Estimated by a model fitted to DFT

crystal & functional & remark & result \\
\hline
tetragonal Zr3GeO8(001) covered by tetragonal Sr4P2O(001) & estimated r²SCAN+rVV10 & - & work of interfacial separation 1.16 J m⁻² \\
Pmc21 InGaN2(100) [wurtzite (11-20)] on Ibam SiS2(010) & estimated r²SCAN+rVV10 & - & work of interfacial separation 0.45 J m⁻² \\
trigonal GeO2(10-11) covered by cubic V(110) & estimated r²SCAN+rVV10 & this method failed a lab check: work of separation & work of interfacial separation 3.5 J m⁻² \\
cubic Na(111) covered by cubic Li(111) & estimated r²SCAN+rVV10 & - & work of interfacial separation 0.63 J m⁻² \\
cubic TiIr3(100) covered by hexagonal Ti3AlC2(0001) & estimated r²SCAN+rVV10 & - & work of interfacial separation 6.38 J m⁻² \\
P-421c Pd4S(001) on Pm-3m TmMg(100) & estimated r²SCAN+rVV10 & - & work of interfacial separation 4.68 J m⁻² \\
cubic BN(100) covered by trigonal SrSb2O6(10-12) & estimated r²SCAN+rVV10 & - & work of interfacial separation 3.02 J m⁻² \\
cubic ScRh3(111) covered by rhombohedral MoB2(01-12) & estimated r²SCAN+rVV10 & - & work of interfacial separation 4.1 J m⁻² \\
Hf(0001)/CuAl2-type Ta2B(101) interface & estimated r²SCAN+rVV10 & this method has passed no lab check, and failed one on pairs that react & work of separation (WoS) 4.55 J m⁻² \\
P63/mmc TiSe(10-10) on Pm-3m AuZn(110) & estimated r²SCAN+rVV10 & - & work of interfacial separation 1.03 J m⁻² \\
rhombohedral ScCl3(0001) covered by hexagonal Ru(10-10) & estimated r²SCAN+rVV10 & this method failed a lab check: work of separation & work of interfacial separation 0.47 J m⁻² \\
cubic SiC2N4(100) covered by tetragonal ZnF2(100) & estimated r²SCAN+rVV10 & - & work of interfacial separation 1.28 J m⁻² \\
hexagonal MgB2(10-11) covered by cubic HfRu(110) & estimated r²SCAN+rVV10 & - & work of interfacial separation 3.75 J m⁻² \\
tetragonal Ba3SiO5(112) covered by tetragonal SrMoO4(112) & estimated r²SCAN+rVV10 & - & work of interfacial separation 0.61 J m⁻² \\
trigonal Sc2C(0001) covered by cubic Nb3Sn(111) & estimated r²SCAN+rVV10 & - & work of interfacial separation 2.56 J m⁻² \\
hexagonal Sc2O2S(0001) covered by orthorhombic RuB2(100) & estimated r²SCAN+rVV10 & this method failed a lab check: work of separation & work of interfacial separation 1.33 J m⁻² \\